Surrogate-model predictions

With ML-predicted r²SCAN+rVV10, we obtain for Ag(001) in contact with YTaO$_4$(010) (M′-fergusonite type) (remark: this method failed a lab check: a work of adhesion's change between two substrates) a work of separation W$_{sep}$ of 0.6 J m⁻².
Calculations on an orthorhombic ScGe(001)/tetragonal RbAgO(110) stack with ML-predicted r²SCAN+rVV10 (remark: this method failed a lab check: work of separation) yield a work of separation W$_{sep}$ of 1.3 J m⁻².
With ML-predicted r²SCAN+rVV10, we obtain for I41/amd MoB(001) on P4/mmm Sr2Nb5O9(001) a work of separation W$_{sep}$ of 1.7 J m⁻².
Calculations on a cubic ZrMo$_2$(110)/L10 NbIr(110) stack with ML-predicted r²SCAN+rVV10 yield a work of separation W$_{sep}$ of 5.1 J m⁻².
With ML-predicted r²SCAN+rVV10, we obtain for Pb(001) in contact with TiAl-terminated Ti$_3$AlC(111) (antiperovskite type) (remark: this method has passed no lab check, and failed one on pairs that react) a work of separation W$_{sep}$ of 2 J m⁻².
Calculations on Cmcm SrSn(010) on P63/mmc La(0001) with ML-predicted r²SCAN+rVV10 yield a work of separation W$_{sep}$ of 1 J m⁻².
Calculations on an orthorhombic Ca$_3$VN$_3$(010)/delafossite CuCrO$_2$(11$\bar{2}$0) stack with ML-predicted r²SCAN+rVV10 yield a work of separation W$_{sep}$ of 1.9 J m⁻².
Calculations on P-31m Ta2N(0001) on P63/mmc Be(10-11) with ML-predicted r²SCAN+rVV10 yield a work of separation W$_{sep}$ of 4.7 J m⁻².
Calculations on a fcc Co(100)/tetragonal Mo$_2$B(211) stack with ML-predicted r²SCAN+rVV10 yield a work of separation W$_{sep}$ of 4.7 J m⁻².
With ML-predicted r²SCAN+rVV10, we obtain for a hexagonal Ti(10$\bar{1}$1)/orthorhombic HfSi(210) stack a work of separation W$_{sep}$ of 3.6 J m⁻².
With ML-predicted r²SCAN+rVV10, we obtain for Sr(001) in contact with C(111) (diamond structure) (remark: this method failed its lab check) a work of separation W$_{sep}$ of 1.2 J m⁻².
With ML-predicted r²SCAN+rVV10, we obtain for a rhombohedral Pd$_{20}$Te$_7$(11$\bar{2}$0)/rhombohedral As(0001) stack a work of separation W$_{sep}$ of 1.1 J m⁻².
With ML-predicted r²SCAN+rVV10, we obtain for Fm-3m Ag(100) on Pm-3m BaSnO3(110) (remark: this method failed a lab check: work of separation) a work of separation W$_{sep}$ of 1.1 J m⁻².
With ML-predicted r²SCAN+rVV10, we obtain for a fcc Pb(111)/tetragonal BaSe$_3$(001) stack (remark: this method failed a lab check: work of separation) a work of separation W$_{sep}$ of 0.5 J m⁻².
Calculations on P21/m MoTe2(001) on I4/m Ti5Te4(110) with ML-predicted r²SCAN+rVV10 yield a work of separation W$_{sep}$ of 0.4 J m⁻².
With ML-predicted r²SCAN+rVV10, we obtain for a hexagonal ZrB$_2$(10$\bar{1}$1)/rhombohedral Bi$_2$Te$_3$(0001) stack (remark: this method failed a lab check: work of separation) a work of separation W$_{sep}$ of 1 J m⁻².
Calculations on Pm-3m ScPt3(100) on P63/mmc WS2(0001) with ML-predicted r²SCAN+rVV10 (remark: this method failed a lab check: work of separation) yield a work of separation W$_{sep}$ of 1.3 J m⁻².
With ML-predicted r²SCAN+rVV10, we obtain for an orthorhombic Pd$_3$S(001)/hexagonal Mo$_2$GaC(0001) stack a work of separation W$_{sep}$ of 3.6 J m⁻².
With ML-predicted r²SCAN+rVV10, we obtain for a fcc Au(110)/orthorhombic LaYO$_3$(001) stack (remark: this method failed a lab check: work of separation) a work of separation W$_{sep}$ of 1.3 J m⁻².
With ML-predicted r²SCAN+rVV10, we obtain for a tetragonal Ta$_5$Si$_3$(101)/hexagonal Pd$_2$Si(11$\bar{2}$1) stack a work of separation W$_{sep}$ of 3.7 J m⁻².
Calculations on a tetragonal CoPt(001)/cubic TbHg(110) stack with ML-predicted r²SCAN+rVV10 yield a work of separation W$_{sep}$ of 3.7 J m⁻².
Calculations on a tetragonal Sr$_2$Nb$_5$O$_9$(001)/orthorhombic Y$_3$Ge$_5$(001) stack with ML-predicted r²SCAN+rVV10 yield a work of separation W$_{sep}$ of 1.2 J m⁻².
Calculations on Fm-3m Na2O(111) on P63/mmc InSe(0001) with ML-predicted r²SCAN+rVV10 yield a work of separation W$_{sep}$ of 0.3 J m⁻².
Calculations on P63mc CdS(0001)A on Cmce KO(111) with ML-predicted r²SCAN+rVV10 yield a work of separation W$_{sep}$ of 0.4 J m⁻².